# Approximate values from a learned model for possibly hypothetical materials (not calculations)

We ran ML-r2SCAN meta-GGA on tetragonal In₈Ga [I4/mmm] and found that its reflectance at a wavelength of 450 nm is 91 %.

We ran ML-r2SCAN meta-GGA on Ti4AlC2Bi [P-6m2] and found that its reflectance at a wavelength of 450 nm is 43 %.

When tetragonal AlAuPt₂ [P4/mbm] is calculated with ML-r2SCAN meta-GGA, the reflectance at a wavelength of 450 nm is 54 %.

When orthorhombic Al₂HfSc [Pmma] is calculated with ML-r2SCAN meta-GGA, the reflectance at a wavelength of 450 nm is 51 %.

We ran ML-r2SCAN meta-GGA on Sc3Mg2Hf2 [Cmmm] and found that its reflectance at a wavelength of 450 nm is 56 %.

We ran ML-r2SCAN meta-GGA on LaAl4Sn4Au10 [R3] and found that its reflectance at a wavelength of 450 nm is 65 %.

When tetragonal Al₄Bi₃PdLa₂ [P-4m2] is calculated with ML-r2SCAN meta-GGA, the reflectance at a wavelength of 450 nm is 53 %.

When SrAg2SnB [I4mm] is calculated with ML-r2SCAN meta-GGA, the reflectance at a wavelength of 450 nm is 44 %.

When monoclinic Pd₇Hf₂ [C2/m] is calculated with ML-r2SCAN meta-GGA, the reflectance at a wavelength of 450 nm is 53 %.

When cubic Sn₆Fe₂GaIn₄ [Pm-3m] is calculated with ML-r2SCAN meta-GGA, the reflectance at a wavelength of 450 nm is 70 %.

When orthorhombic Al₂WSc [Cmmm] is calculated with ML-r2SCAN meta-GGA, the reflectance at a wavelength of 450 nm is 50 %.

We ran ML-r2SCAN meta-GGA on tetragonal SiZrZn₂ [P4/mmm] and found that its reflectance at a wavelength of 450 nm is 52 %.

We ran ML-r2SCAN meta-GGA on triclinic Ga₄Si₁₂Ag₃Rh₈Au [P1] and found that its reflectance at a wavelength of 450 nm is 47 %.

When rhombohedral Rh₇Ir₂GaIn₁₁Ba [R3m] is calculated with ML-r2SCAN meta-GGA, the reflectance at a wavelength of 450 nm is 46 %.

We ran ML-r2SCAN meta-GGA on hexagonal Al₃Cu₂Ca [P6/mmm] and found that its reflectance at a wavelength of 450 nm is 58 %.

When RhAg4Ir4 [I4/mmm] is calculated with ML-r2SCAN meta-GGA, the reflectance at a wavelength of 450 nm is 67 %.

When hexagonal NiRh₆S₂ [P-62m] is calculated with ML-r2SCAN meta-GGA, the reflectance at a wavelength of 450 nm is 59 %.

When Zr6ZnSn2 [P-62m] is calculated with ML-r2SCAN meta-GGA, the reflectance at a wavelength of 450 nm is 44 %.

We ran ML-r2SCAN meta-GGA on monoclinic Pt₃PdSr₂ [Cm] and found that its reflectance at a wavelength of 450 nm is 49 %.

When orthorhombic Ag₂Ca₂Si [Immm] is calculated with ML-r2SCAN meta-GGA, the reflectance at a wavelength of 450 nm is 55 %.

When orthorhombic SnFe₅Mg₆ [Immm] is calculated with ML-r2SCAN meta-GGA, the reflectance at a wavelength of 450 nm is 56 %.

We ran ML-r2SCAN+rVV10 on monoclinic Bi₂Pt₂Cd [C2/m] and found that its reflectance at a wavelength of 450 nm is 54 %.

We ran ML-r2SCAN meta-GGA on Ba5Fe2Ge4Ir4 [C2/m] and found that its reflectance at a wavelength of 450 nm is 42 %.

When rhombohedral AgZn₄La₄Ge [R-3m] is calculated with ML-r2SCAN meta-GGA, the reflectance at a wavelength of 450 nm is 57 %.